Formula; Space group; Case; Functional; Remark; Result
Sr₄Se₃S; P4/mmm; -; ML-r2SCAN+rVV10; without LO-TO splitting; ω_max(Γ) 210 cm-1
In₄Se₉₆ glass; -; -; ML-r2SCAN+rVV10; a learned potential made the glass; ΔE_form 0.04 eV/atom
amorphous Zr1O0.44N1.04 on 3C-SiC; -; -; ML-r2SCAN with hybrid band edges; "a learned potential made the glass; this method failed a lab check"; band offset CBM(Zr₁O₀.₄₄N₁.₀₄) − CBM(3C-SiC) 0.79 eV
TaBO₄(110) grown on PbS(110); -; -; ML-r2SCAN+rVV10; this method failed a lab check; work of separation 0.55 J m-2
Ti₆Li intermetallic; P3̄1m; -; ML-r2SCAN meta-GGA; -; intrinsic resistivity at 300 K 116 μΩ cm
33.3B₂O₃–49.3SiO₂–17.3HfO₂ glass (mol%); -; -; ML-r2SCAN meta-GGA; a learned potential made the glass; static dielectric constant 4.79
zinc iron boride (Zn₄FeB₃); I4/mcm; (1 1 0) surface; ML-r2SCAN meta-GGA; -; surface energy per unit area 1.19 J m-2
wurtz-kesterite copper zinc germanium sulfide; -; interstitial zinc diffusion, ion charge: 1, path: the easiest; ML-r2SCAN on a learned potential's paths; -; migration energy 0.40 eV